Estimated by a model fitted to DFT

ML-predicted r2SCAN+rVV10 gives the BaF2(110)/SiSe2(010) interface a W_sep of 0.18 J/m². ML-predicted r2SCAN+rVV10 predicts that R-3m RbTbSe2(0001) on R-3m RbLuSe2(0001) has a W_sep of 1.24 J/m². ML-predicted r2SCAN+rVV10 gives the NaTmS2(10-14)/AgLaOS(001) interface a W_sep of 1.22 J/m². ML-predicted r2SCAN+rVV10 gives the In(101)/Zr2Si(101) interface a W_sep of 2.29 J/m². ML-predicted r2SCAN+rVV10 gives a Ga(010) coating on Ti-terminated 211 MAX-type Ti2GaC(0001) (remark: this method has passed no lab check, and failed one on pairs that react) a W_sep of 3.82 J/m². ML-predicted r2SCAN+rVV10 predicts that the V2B3(010)/BaZrN2(001) interface (remark: this method failed a lab check: work of separation) has a W_sep of 1.9 J/m². ML-predicted r2SCAN+rVV10 predicts that I4/mmm Sm2O2Te(101) on R-3m NaN3(01-12) has a W_sep of 0.6 J/m². ML-predicted r2SCAN+rVV10 predicts that the Re(0001)/CaTi2O4(001) interface has a W_sep of 2.49 J/m². ML-predicted r2SCAN+rVV10 gives the ScGe(010)/LaCuO2(01-12) interface (remark: this method failed a lab check: work of separation) a W_sep of 1.61 J/m². ML-predicted r2SCAN+rVV10 predicts that the SrHg(111)/HfSe2(0001) interface (remark: this method failed a lab check: work of separation) has a W_sep of 1.04 J/m². ML-predicted r2SCAN+rVV10 predicts that P63/mmc Li3P(0001) on P-62m CaAgAs(10-10) has a W_sep of 1.37 J/m². ML-predicted r2SCAN+rVV10 gives Pbcn W2C(010) on P4/nmm LaCuOSe(101) (remark: this method failed a lab check: work of separation) a W_sep of 2.13 J/m².